Surrogate-model predictions

m-ZrO2, one Li atom in an interstitial position paired with one Fe atom in place of a host Zr atom at nearest-neighbour distance
functional: ML-estimated HSE06
remark: shallow levels aren't counted
0/-1 level below the conduction band minimum: 2.23 eV

baddeleyite-type HfO2, complex of interstitial Cu and one Li atom in an interstitial position at nearest-neighbour separation
functional: ML-predicted HSE06
energy released by the reaction Cu_i(+3) + Li_i(+1) → Cu_i–Li_i(+4): -0.4 eV

bixbyite In2O3, C_O–V_O pair carrying total charge 0
functional: ML-estimated r2SCAN
diffusion barrier: 2.15 eV

α-Al2O3 (R-3c), 1NN complex of Sn occupying one Al site with a single Zr atom replacing Al
functional: surrogate HSE06
binding energy of the complex formed via Sn_Al(+1) + Zr_Al(+1) → Sn_Al–Zr_Al(+2): -0.39 eV

4H-SiC, Pt on Si's site next to S on C's site
functional: ML-predicted HSE06
remark: shallow levels aren't counted
thermodynamic 0/-1 level above the valence band: 2.44 eV

beta-Ga2O3 (C2/m), single O interstitial and the Mo-on-Ga substitution side by side
functional: estimated HSE06
binding energy associated with Mo_Ga(+2) + O_i(+1) → Mo_Ga–O_i(+3): -0.04 eV

wurtzite GaN, complex of a Li atom occupying a Ga site and a Zr atom occupying a Ga site
functional: ML-estimated HSE06
pair binding energy (Li_Ga(-1) + Zr_Ga(+1) → Li_Ga–Zr_Ga(0)): 0.74 eV

HfZrO4 (Pc), magnesium replacing a zirconium atom next to a vacancy on the zirconium site, an ordered alloy
functional: surrogate HSE06
remark: shallow levels aren't counted
distance of the -2/-3 level below the conduction band: 3.59 eV